Estimated by a model fitted to DFT

* theta-Al₂O₃, (Cl_O–P_O) defect complex: ML-HSE06 hybrid DFT (remark: shallow levels aren't counted) (0/+1) charge transition level above the VBM 2.62 eV
* monoclinic HfO2 [P21/c], Be on Hf's site next to interstitial H: ML-estimated HSE06 hybrid DFT (remark: shallow levels aren't counted) (-3/-1) charge transition level above the VBM 4.82 eV
* C-type Sc₂O₃, (Sr_Sc–Zn_Sc) defect complex: surrogate HSE06 hybrid DFT (remark: shallow levels aren't counted) (-2/-1) charge transition level above the VBM 1.52 eV
* monoclinic Ga₂O₃, (Mo_Ga–N_O) defect complex: ML-estimated HSE06 hybrid DFT (remark: shallow levels aren't counted) (0/+1) charge transition level above the VBM 2.61 eV
* wurtzite GaN, (As_N–Cuᵢ) defect complex: surrogate HSE06 hybrid DFT (remark: shallow levels aren't counted) (+1/+2) charge transition level above the VBM 0.7 eV
* MgO [Fm-3m], vacancy of Mg next to a vacancy of Mg: estimated HSE06 hybrid DFT (remark: shallow levels aren't counted) (-2/-1) charge transition level above the VBM 1.35 eV
* wurtzite BeO [P63mc], interstitial Fe next to interstitial H: ML-estimated HSE06 hybrid DFT (remark: shallow levels aren't counted) (0/+1) charge transition level above the VBM 5.27 eV
* diamond cubic Si [Fd3̄m, cubic], (S_Si–Mnᵢ) defect complex: ML-HSE06 hybrid DFT (remark: shallow levels aren't counted) (0/+1) charge transition level above the VBM 1.03 eV
* zinc-blende GaAs, (Fe_Ga–Liᵢ) defect complex: ML-predicted HSE06 hybrid DFT (remark: shallow levels aren't counted) (0/+1) charge transition level above the VBM 0.13 eV
* 2H-MoS₂ [P6₃/mmc, hexagonal], (Ba_Mo–Naᵢ) defect complex: estimated HSE06 hybrid DFT (remark: shallow levels aren't counted) acceptor ionization energy (-1/0) 0.37 eV
* h-BN, (N_B–V_B) defect complex: ML-estimated HSE06 hybrid DFT (remark: shallow levels aren't counted) acceptor ionization energy (-1/0) 2.67 eV
* HfZrO4 [Pc], In on Hf's site next to interstitial F, an ordered alloy: estimated HSE06 hybrid DFT (remark: shallow levels aren't counted) (-4/-2) charge transition level above the VBM 5.55 eV